ML estimates for known or invented materials (not first-principles results).

Task: estimate the ML-r2SCAN result for SnCrAgTe4 (space group Imma, orthorhombic).
Answer: vibrational Helmholtz free energy at 200 K -13.9 meV per atom

Q: What does ML-r2SCAN give for Rh5Mg3FrSe2S9 (space group C2/m, monoclinic)?
A: The vibrational Helmholtz free energy at 200 K is 26.1 meV per atom.

Task: estimate the ML-r2SCAN result for Ti10Sn6Si (space group P-31m).
Answer: vibrational Helmholtz free energy at 200 K 15.9 meV per atom

Task: estimate the ML-r2SCAN result for ZrAgRbSeS2 (space group P21/m, monoclinic).
Answer: vibrational Helmholtz free energy at 200 K -2.0 meV per atom

Q: What does ML-r2SCAN give for AlLiK2H6 (space group R-3m, rhombohedral)?
A: The vibrational Helmholtz free energy at 200 K is 115.7 meV per atom.

Q: What does ML-r²SCAN+rVV10 give for Ba8Te8Se3S21 (space group C2/m, monoclinic)?
A: The vibrational Helmholtz free energy at 200 K is -1.5 meV per atom.

Q: What does ML-r2SCAN give for TiNbO4 (space group P21)?
A: The vibrational Helmholtz free energy at 200 K is 61.5 meV per atom.

Task: estimate the ML-r²SCAN+rVV10 result for Bi4Te3 (space group R-3m, rhombohedral).
Answer: vibrational Helmholtz free energy at 200 K -34.0 meV per atom

Q: What does ML-r²SCAN+rVV10 give for In2AgAsSe2 (space group Cmc21, orthorhombic)?
A: The vibrational Helmholtz free energy at 200 K is -13.6 meV per atom.

Q: What does ML-r2SCAN give for Ca4LaH11 (space group Pnma)?
A: The vibrational Helmholtz free energy at 200 K is 116.4 meV per atom.

Q: What does ML-r²SCAN+rVV10 give for CdNa2TeO (space group P3m1, trigonal)?
A: The vibrational Helmholtz free energy at 200 K is 5.3 meV per atom.

Q: What does ML-r²SCAN+rVV10 give for SnCa2Br6 (space group P-31m, trigonal)?
A: The vibrational Helmholtz free energy at 200 K is -19.6 meV per atom.

Task: estimate the ML-r²SCAN+U result for PbSb2SnO8 (space group Cmmm).
Answer: vibrational Helmholtz free energy at 200 K 51.9 meV per atom

Task: estimate the ML-r2SCAN result for Sc2CaSiS2 (space group R32, rhombohedral).
Answer: vibrational Helmholtz free energy at 200 K 26.3 meV per atom

Q: What does ML-r²SCAN+rVV10 give for CaBaTe2 (space group R-3m, rhombohedral)?
A: The vibrational Helmholtz free energy at 200 K is -19.1 meV per atom.

Q: What does ML-r²SCAN+U give for CoSeF6 (space group R-3, rhombohedral)?
A: The vibrational Helmholtz free energy at 200 K is 35.2 meV per atom.